These calculated values have been blurred a little, so none is exact.

[approximate DFT-HSE06] The energy change on moving the impurity from the main interface site to the Al site in the second atomic layer of AlN for Mn incorporated on Al or Ga sites at the AlN/GaN(0001) heterojunction interface (2.85×10¹⁴ per cm²) (remark: a nearly equal site gives another shift) is about -0.04 eV.
Entry for C on Si's site next to interstitial Cu in diamond cubic Si (Fd-3m) (remark: C_Si–Cu_i(0) is lower with its parts further apart; the host may rearrange around C_Si–Cu_i(-1)): approximate DFT-HSE06 metastable (-/0) CTL below the CBM = about 0.52 eV.
System: ZnS0.25Se0.75/Zn0.375Mg0.625S0.1875Se0.8125 on MgS(001); functional: approximate HSE06 + spin-orbit coupling; valence band step from Zn0.375Mg0.625S0.1875Se0.8125 to ZnS0.25Se0.75: about 0.40 eV.
Our approximate r2SCAN+rVV10 with HSE06 band edges estimate of the conduction band step from WSe2 to PdSe2 for a bilayer with PdSe2 on top of WSe2 is about -0.15 eV.
This section concerns Ag_i diffusion in rutile germanium oxide (singly positive), whose upper limit of the migration energy for three-dimensional diffusion in approximate DFT-r2SCAN is 2.06 eV.
As for Pmn21 Cu2MgSiS4(010) on Pmn21 Cu2HgSiS4(010), the work of separation W_sep with approximate r2SCAN+rVV10 comes out at 0.6 J m⁻².
The value we adopt for the approximate DFT-HSE06 E_seg (relative to bulk Si0.25Ge0.75) of substitutional Se on Ge or Si sites at the Ge/Si0.25Ge0.75(001) interface (1.59×10¹⁴ per cm²) (remark: the alloy is an ordered stand-in) is about -0.1 eV.
For the impurity energy difference (AlN bulk minus GaN bulk) for S replacing N at the interface between AlN and the GaN(0001) substrate (2.85×10¹⁴ per cm²), the approximate DFT-r2SCAN value is about 0.67 eV.
The (0/+) CTL above the VBM for a fluorine–vacancy defect pair (F_O–v_Si) in zircon-type hafnium orthosilicate (remark: F_O–v_Si(+1) can rearrange into a lower defect; the host may rearrange around F_O–v_Si(+1); the host may rearrange around F_O–v_Si(0); F_O–v_Si can rearrange into a lower defect), according to approximate DFT-r2SCAN, is about 0.79 eV.
Modelling Be migration by the vacancy mechanism in ZnSe (F-43m, zinc-blende, on Zn's site, paired with a vacancy of Zn, charge -2) with approximate DFT-HSE06, one finds that the three-dimensional migration energy is about 2.2 eV.
The short answer is that the approximate HSE06 + spin-orbit coupling change in electron barrier height (ΔΦ_B,n) for Sn in a void of the film (site 1, with 2 Ti and 8 Si as neighbours) at a contact of amorphous Ti0.33Si0.67 on Si, sample 1 is -0.08 eV.
Approximate DFT-HSE06 | a scandium–hydrogen defect pair (Sc_Zr–H_i) in monoclinic zirconium oxide | E_bind for (Sc_Zr–H_i)^2- formed from Sc_Zr^- + H_i^- (positive means attraction) | -0.18 eV
